Q: What does ML-r²SCAN give for AgCuSb2Se4 (space group P21/m) (temperature: 300)?
A: The mean lattice thermal conductivity with one isotope of each element at 300 K by the Boltzmann equation in r2SCAN is 0.63 W/(m K).

Task: estimate the ML-r²SCAN result for BiAl(ScO3)2 (space group C2) (at 300 K).
Answer: isotopically pure lattice thermal conductivity 4.1 W/(m K)

Q: What does ML-r²SCAN give for rhombohedral calcium zirconium nitride CaZrN2 (space group R-3m)?
A: The mean lattice thermal conductivity with one isotope of each element at 300 K by the Boltzmann equation in r2SCAN is 12.8 W/(m K).

Q: What does ML-r2SCAN+U give for Rb3MnO3 (space group P21/c) (at 300 K)?
A: The isotopically pure lattice thermal conductivity is 1.03 W/(m K).

Q: What does ML-r²SCAN give for YbP2 (space group I4122) (at 300 K)?
A: The isotopically pure lattice thermal conductivity is 4.8 W/(m K).

Task: estimate the ML-r²SCAN result for rhombohedral strontium gallium rhodium oxide Sr3GaRhO6 (space group R-3c) (at 300 K).
Answer: isotopically pure lattice thermal conductivity 4.1 W/(m K)

Q: What does ML-r2SCAN+rVV10 give for rhombohedral HgIn4Sb4Te (space group R3m)?
A: The mean lattice thermal conductivity with one isotope of each element at 300 K by the Boltzmann equation in r2SCAN is 2.22 W/(m K).

Task: estimate the ML-r2SCAN+rVV10 result for monoclinic ordered Bi2Te1.5Se1.5 (space group Cm) (at 300 K).
Answer: isotopically pure lattice thermal conductivity 1.45 W/(m K)

Q: What does ML-r2SCAN+rVV10 give for Cs2CdGeS4 (space group Pca21) (temperature: 300)?
A: The mean lattice thermal conductivity with one isotope of each element at 300 K by the Boltzmann equation in r2SCAN is 0.49 W/(m K).

Q: What does ML-r²SCAN give for cubic RbBaLuSeO6 (space group F-43m)?
A: The mean lattice thermal conductivity with one isotope of each element at 300 K by the Boltzmann equation in r2SCAN is 7.4 W/(m K).

Task: estimate the ML-r²SCAN result for trigonal MgGaIO6 (space group P321) (at 300 K).
Answer: isotopically pure lattice thermal conductivity 8.6 W/(m K)

Q: What does ML-r²SCAN give for monoclinic scandium zirconium oxide Sc2Zr2O7 (space group P21/m)?
A: The mean lattice thermal conductivity with one isotope of each element at 300 K by the Boltzmann equation in r2SCAN is 3.2 W/(m K).